Predictions of a model fitted to DFT for possibly hypothetical materials:

[ML-r2SCAN+rVV10] CsLiPaS3 (space group No. 63), T/K = 300: lattice thermal conductivity without isotope scattering = 2.51 W/m·K
[ML-r2SCAN] La3YRu8P8 (space group No. 123): ΔEf = -1.13 eV atom⁻¹
[ML-r2SCAN] YAlWO6 (space group No. 102) (remark: without LO-TO splitting): highest Γ-point phonon frequency = 869 cm^-1
[ML-r2SCAN] amorphous 28.7Ga2O3-40HfO2-26.7SiO2-4.7La2O3 (mol%) (remark: a learned potential made the glass): DC dielectric constant = 12.4
[ML-r2SCAN] Ba5PbSn4(BO3)10 (space group No. 2): CBM effective mass = 1.12 m_e
[ML-HSE06] Ac4NiCr3O12 (space group No. 2): estimated E_gap = 1.08 eV
[ML-r2SCAN+rVV10] C19H12ClN (space group No. 2): CBM effective mass = 5.6 m_e
[ML-r2SCAN] GeSi7C8(10-12) (space group No. 164): ionization potential (IP) = 5.31 eV
[ML-HSE06] Y3BiO6 (space group No. 148): optical dielectric constant = 4.16
[an ML model of a dielectric-dependent hybrid+SOC] KTa0.25Sb0.75O3/PbSnO3 heterojunction (substrate: La0.5Bi0.5Al0.25Sc0.75O3(001)) (remark: this method failed a lab check): valence band offset (KTa0.25Sb0.75O3 relative to PbSnO3) = -1.11 eV
[ML-r2SCAN] ZrV2Bi6F33 (space group Ibam): Drude plasma energy ħΩ_p = 0.56 eV
[ML-r2SCAN+rVV10 with HSE06 band edges] trigonal CaI2(0001)/orthorhombic RuSb2(010) stack, fit 3: valence band offset (CaI2 relative to RuSb2) = -1.73 eV